a-Si2La2O7 on a Ga2AsSb substrate was studied in ML-r²SCAN with hybrid band edges (remark: a learned potential made the glass; this method failed a lab check), where its electron tunneling barrier equals 3.26 eV.
Li4BaN2 (I41/amd) was studied in ML-r2SCAN, where its formation energy from the elements equals -0.45 eV/atom.
Within ML-HSE06 on a learned potential's paths, vanadium diffusing interstitially in BaCr2VO6 (Cmc21, orthorhombic) (ion charge: 2, path: the easiest) is found to have a diffusion barrier of 1.07 eV.
amorphous Si32.9Ca7.7O31.5N27.9 was studied in ML-r²SCAN with HSE06's shift (remark: a learned potential made the glass; this method failed a lab check), where its estimated optical gap E_opt from Tauc extrapolation equals 5.18 eV.